Learned estimates of DFT results for possibly hypothetical materials (not first-principles results).

orthorhombic CrScTe$_3$ in Pnma
functional: ML-r²SCAN+rVV10
average elastic wave velocity v$_m$: 2.2 km/s

cubic CaGeBi in F$\bar{4}$3m
functional: ML-r²SCAN+rVV10
average elastic wave velocity v$_m$: 1.3 km/s

Cu2MgSnTe4 in I-42m
functional: ML-HSE06+D3
average elastic wave velocity v$_m$: 2.1 km/s

monoclinic CdCu$_3$Se$_3$S in Cm
functional: ML-r²SCAN
average elastic wave velocity v$_m$: 1.8 km/s

tetragonal Ir$_2$HfSi$_2$ in P4/nmm
functional: ML-r²SCAN
average elastic wave velocity v$_m$: 2.5 km/s

trigonal Ag$_2$CuAu$_3$ in P$\bar{3}$m1
functional: ML-r²SCAN
average elastic wave velocity v$_m$: 1.5 km/s

monoclinic Bi$_5$ZrMgBa$_6$ in C2/m
functional: ML-r²SCAN+rVV10
average elastic wave velocity v$_m$: 1.6 km/s

Au3Dy2Si6Tm in F-43m, no. 216
functional: ML-r²SCAN
average elastic wave velocity v$_m$: 2.6 km/s

monoclinic MoCaSnF$_7$ in P2$_1$/c
functional: ML-r²SCAN+U
average elastic wave velocity v$_m$: 2.2 km/s

triclinic Sc$_4$NiBa$_6$O$_{18}$ in P1
functional: ML-r²SCAN+U
average elastic wave velocity v$_m$: 3.6 km/s

hafnium lanthanum cobalt germanide HfLaCoGe5 in I4mm, no. 107
functional: ML-r²SCAN
average elastic wave velocity v$_m$: 3.0 km/s

tetragonal CuNb$_2$Hf in P4/nmm
functional: ML-r²SCAN
average elastic wave velocity v$_m$: 2.3 km/s

InPbO2 in R-3m
functional: ML-r²SCAN
average elastic wave velocity v$_m$: 2.2 km/s

FeIr4Ni2Ge in P4/mmm
functional: ML-r²SCAN
average elastic wave velocity v$_m$: 2.9 km/s

tetragonal GaAu$_3$Ba in P4/nmm
functional: ML-r²SCAN
average elastic wave velocity v$_m$: 1.5 km/s

monoclinic As$_9$H$_6$F$_3$NOSe in P2$_1$
functional: ML-r²SCAN+rVV10
average elastic wave velocity v$_m$: 1.5 km/s